| crystal | space group | system | functional | ΔE$_{f}$ [eV] |
|---|---|---|---|---|
| Mg7Ge2NbN9 | R-3 | neutral N vacancy, N-rich | ML-r2SCAN | 2.78 |
| tetragonal NaBiTe$_{2}$ | No. 141 | neutral Bi vacancy (V$_{Bi}$), Bi-rich | ML-r2SCAN+rVV10 | 2.22 |
| monoclinic Nb$_{4}$GaSi$_{4}$Mo$_{2}$ | No. 6 | neutral Mo vacancy (V$_{Mo}$), Mo-rich | ML-r2SCAN | 1.48 |
| orthorhombic Ru$_{2}$AlB$_{2}$ | No. 65 | neutral Al vacancy (V$_{Al}$), Al-rich | ML-r2SCAN | 1.56 |
| monoclinic YGaO$_{3}$ | No. 12 | neutral O vacancy (V$_{O}$), O-rich | ML-r2SCAN | 4.71 |
| monoclinic Mg$_{2}$CrSbS$_{6}$ | No. 14 | neutral Cr vacancy (V$_{Cr}$), Cr-rich | ML-r2SCAN+U | 5.33 |
| monoclinic Ba$_{3}$CaZr$_{4}$O$_{12}$ | No. 8 | neutral Ca vacancy (V$_{Ca}$), Ca-rich | ML-r2SCAN+rVV10 | 9.56 |
| hexagonal MnRhP | No. 189 | neutral Rh vacancy (V$_{Rh}$), Rh-rich | ML-r2SCAN | 1.38 |
| Ge3SSe2 | P-1 | neutral S vacancy, S-rich | ML-r2SCAN+rVV10 | 2.36 |
| orthorhombic Dy$_{3}$CrS$_{6}$ | No. 58 | neutral S vacancy (V$_{S}$), S-rich | ML-r2SCAN | 2.68 |
| tetragonal Sc$_{2}$Rh$_{5}$GeB$_{2}$ | No. 127 | neutral Sc vacancy (V$_{Sc}$), Sc-rich | ML-r2SCAN | 3.51 |
| MnAu2Co | I4/mmm | neutral Mn vacancy, Mn-rich | ML-r2SCAN | 1.23 |
| tetragonal molybdenum digermanide | No. 139 | neutral Mo vacancy (V$_{Mo}$), Mo-rich | ML-r2SCAN | 2.20 |
| Mg2Ge | Fm-3m | neutral Ge vacancy, Ge-rich | ML-r2SCAN | 3.23 |
| WCr2Al | Fm-3m | neutral Cr vacancy, Cr-rich | ML-r2SCAN | 2.15 |
| Na2CdZnBi4 | I-4m2 | neutral Cd vacancy, Cd-rich | ML-r2SCAN+rVV10 | 0.83 |
| orthorhombic Ti$_{7}$VO$_{16}$ | No. 71 | neutral O vacancy (Vac$_{O}$), O-rich | ML-r2SCAN | 3.83 |
| Y2Ni2Hg | Cmmm | neutral Hg vacancy, Hg-rich | ML-r2SCAN | 1.86 |
| NdNi2Ga3 | P6/mmm | neutral Ni vacancy, Ni-rich | ML-r2SCAN | 0.88 |
| trigonal AlPSe | No. 164 | neutral Se vacancy (V$_{Se}$), Se-rich | ML-r2SCAN+rVV10 | 2.86 |
| tetragonal CuSbAs$_{2}$ | No. 122 | neutral Cu vacancy (V$_{Cu}$), Cu-rich | ML-r2SCAN+rVV10 | 0.45 |
| KBa2Sr2Ca2H5S4 | Ccce | neutral Ca vacancy, Ca-rich | ML-r2SCAN+rVV10 | 5.64 |
| Na2SrGeO4 | Pmn21 | neutral O vacancy, O-rich | ML-r2SCAN+U | 4.36 |
| ScZr4Pt4 | I4/m | neutral Pt vacancy, Pt-rich | ML-r2SCAN | 3.33 |